Approximate values: calculated results with some random noise added.

Approximate HSE migration barrier in all three dimensions for vacancy-mediated Zr diffusion on the Al sublattice in zinc blende AlAs (charge state -2): 2.16 eV.
The approximate r²SCAN number for the segregation energy E_seg from the Si0.5Ge0.5 interior of the Si0.5Ge0.5/Si(110) heterojunction with O incorporated interstitially at the interface (0.6 x 10^14 cm^-2) (remark: the alloy is an ordered stand-in) is about 0.0 eV.
What does approximate HSE give for the 2D migration barrier in the (0 0 1) plane of Br diffusing interstitially in hexagonal BN (charge state -1)? 0.23 eV.
This section concerns a vacancy of O next to a vacancy of Zr in HfZrO4 (Pc, an ordered alloy), whose transition level ε(4-/3-) measured down from the CBM in approximate HSE is -0.20 eV.
Within the approximate r²SCAN approximation, the E_b for Mg_{Hf}^• + Sr_{Hf}^• → (Mg_{Hf}–Sr_{Hf})^•• (positive if bound) for the Sr–Mg complex (Sr_{Hf}–Mg_{Hf}) in ordered Hf0.5Zr0.5O2 (Pc, alloy with ordered site occupancy) (remark: the host may rearrange around Mg_Hf–Sr_Hf(+2); the host may rearrange around Mg_Hf(+1); a lower state of Mg_Hf(+1) may be missing; the host may rearrange around Sr_Hf(+1)) takes the value 1.23 eV.
In the case of a N interstitial defect (N_{i}) in monoclinic HfO2 (P21/c) (remark: N_i can rearrange into a lower defect), the acceptor ionization energy (1-/0) from approximate PBE0 is 3.30 eV.
